Learned estimates of DFT results for possibly hypothetical materials.

We ran ML-r²SCAN on a-Si$_{0.75}$Y$_{0.15}$Al$_{0.1}$O$_{1.078}$N$_{0.531}$ (remark: a learned potential made the glass) and found that its predicted gap with tail states is 3.61 eV.

We ran ML-HSE06 + spin-orbit coupling on the InAsP (50% P)/In$_{0.125}$Al$_{0.5}$Ga$_{0.375}$As heterojunction, (001) orientation, at the in-plane lattice constant of GaAs (remark: this method failed a lab check) and found that its electron barrier from the first layer into the second is 0.71 eV.

When BaCoP$_{2}$O$_{7}$ [P$\bar{1}$, triclinic] is calculated with ML-r2SCAN+U+rVV10, the shear modulus is 32.8 GPa.

When the (21$\bar{3}$4) facet of KIn$_{2}$As$_{2}$ [R$\bar{3}$m, rhombohedral] is calculated with ML-r2SCAN+rVV10, the work function is 3.51 eV.

We ran ML-r2SCAN with HSE06 band edges on Cu-site Er in Cu$_{2}$CdSiSe$_{2}$S$_{2}$ [Fmm2, orthorhombic] (in the growth limit that most favours this defect) (remark: further charges may be stable) and found that its formation energy with Fermi level in mid gap is 2.61 eV.

When Be2SiSb3 [P21/c] (at 300 K) is calculated with ML-r2SCAN+rVV10, the isotopically pure lattice thermal conductivity is 30.1 W/(m K).

When Nd$_{3}$Cu$_{6}$Sb$_{5}$ [Immm, orthorhombic] is calculated with ML-r²SCAN, the plasma frequency is 2.55 eV.

When MgGa$_{2}$O$_{4}$ [Imma, orthorhombic] is calculated with ML-r2SCAN+U, the electron effective mass is 0.29 electron masses.

When trigonal CaIr$_{2}$P$_{2}$ (10$\bar{1}$0) grown on tetragonal Ba$_{3}$In$_{2}$O$_{6}$ (001), fit 2 is calculated with ML-r2SCAN+rVV10 (remark: this method failed a lab check), the work of separation is 1.40 J/m².

We ran ML-r²SCAN on CaMgFeNbO6 [P2/c] and found that its predicted band gap is 1.77 eV.

When the (111) facet of Mn$_{5}$Si$_{2}$B [I4/mcm, tetragonal] is calculated with ML-r²SCAN, the surface energy is 1.92 J/m².

We ran ML-r2SCAN+rVV10 on Rb5LiBi2 [P63/mmc] and found that its electron effective mass is 0.137 electron masses.